Machine-learning estimates, not calculations

## silicon, substitutional Mg complexed with substitutional Se
ML-estimated HSE06 results
binding energy Eb (neutral defects, > 0 is attractive): 3.08 eV

## anatase TiO2 (I41/amd), Ge on Ti's site next to interstitial Cu
estimated HSE06 results
remark: shallow levels aren't counted
E_CBM - E(3+/2+): 3.05 eV

## C (Fd-3m), S on C's site next to interstitial Cu
estimated HSE06 results
remark: shallow levels aren't counted
E_CBM - E(0/−): 0.83 eV

## rhombohedral LAO, Si at the O position complexed with interstitial Li
ML-HSE06 results
remark: shallow levels aren't counted
E(5+/3+) - E_VBM: 2.29 eV

## C-type yttria, F at the O position complexed with Fe at the Y position
ML-estimated HSE06 results
remark: shallow levels aren't counted
E(0/−) - E_VBM: 5.03 eV

## cuprite copper(I) oxide, Cl at the O position complexed with interstitial Li
surrogate HSE06 results
binding energy Eb ((Cl_O-Li_i)[2+] formed from Cl_O[+] + Li_i[+], > 0 is attractive): -0.35 eV

## ZrSiO4 (I41/amd), Ta migration by the interstitial mechanism, zircon-type, charge 0
estimated HSE06 results
migration barrier: 0.54 eV

## 2H-molybdenum disulphide (P63/mmc), interstitial Co complexed with interstitial H
estimated HSE06 results
binding energy Eb (neutral defects, > 0 is attractive): 1.06 eV

## CuAu-I ordered GaInAs2, Mn at the Ga position complexed with interstitial vanadium, ordered alloy structure
ML-estimated HSE06 results
binding energy Eb ((Mn_Ga-vanadium_i)[0] formed from Mn_Ga[−] + vanadium_i[+], > 0 is attractive): 0.84 eV

## monoclinic HfO2 (P21/c), N on O's site next to Sc on Hf's site
ML-predicted HSE06 results
binding energy Eb ((N_O-Sc_Hf)[5+] formed from N_O[5+] + Sc_Hf[0], > 0 is attractive): 1.49 eV

## gallium nitride, Be at the Ga position complexed with La at the Ga position
ML-estimated HSE06 results
binding energy Eb ((Be_Ga-La_Ga)[0] formed from Be_Ga[0] + La_Ga[0], > 0 is attractive): 0.86 eV

## hexagonal La2O3 (P-3m1), Te on O's site next to interstitial Na
estimated HSE06 results
remark: shallow levels aren't counted
E(+/−) - E_VBM: 4.96 eV

## beta-Ga2O3 (C2/m), N on O's site next to Nb on Ga's site
ML-estimated HSE06 results
remark: shallow levels aren't counted
E(+/0) - E_VBM: 3.57 eV

## α-quartz silica, interstitial vanadium diffusion, q = 0
ML-estimated HSE06 results
migration barrier: 0.83 eV

## theta-Al2O3 (C2/m), Te on O's site next to interstitial Cl
estimated HSE06 results
binding energy Eb (neutral defects, > 0 is attractive): 0.61 eV

## cadmium telluride, In at the Cd position complexed with interstitial Be
estimated HSE06 results
binding energy Eb ((In_Cd-Be_i)[3+] formed from In_Cd[+] + Be_i[2+], > 0 is attractive): -0.66 eV

## zincblende zinc sulphide, Ca at the Zn position complexed with the S vacancy
ML-HSE06 results
remark: shallow levels aren't counted
E(−/2−) - E_VBM: 3.19 eV

## cubic calcium fluoride, Si at the Ca position complexed with Y at the Ca position
estimated HSE06 results
binding energy Eb ((Si_Ca-Y_Ca)[−] formed from Si_Ca[2−] + Y_Ca[+], > 0 is attractive): 1.35 eV

## wurtzite AlN (P63mc), interstitial Cl next to interstitial Li
ML-estimated HSE06 results
binding energy Eb ((Cl_i-Li_i)[+] formed from Cl_i[0] + Li_i[+], > 0 is attractive): 0.45 eV

## romarchite (tin monoxide), C at the Sn position complexed with Ga at the Sn position
ML-estimated HSE06 results
binding energy Eb ((C_Sn-Ga_Sn)[−] formed from C_Sn[0] + Ga_Sn[−], > 0 is attractive): 0.18 eV

## tetragonal zirconium dioxide, Sb_i migration, q = +1
ML-r2SCAN results
migration barrier: 1.27 eV

## zinc-blende InP (F-43m), Cu on In's site next to P on In's site
estimated HSE06 results
binding energy Eb (neutral defects, > 0 is attractive): 2.54 eV

## zincblende boron arsenide, Ca_i migration, q = +2
ML-predicted r2SCAN results
migration barrier: 2.02 eV

## zincblende SiGe, Ni at the Si position complexed with the Ge vacancy, ordered alloy structure
estimated HSE06 results
binding energy Eb ((Ni_Si-V_Ge)[0] formed from Ni_Si[0] + V_Ge[0], > 0 is attractive): 1.96 eV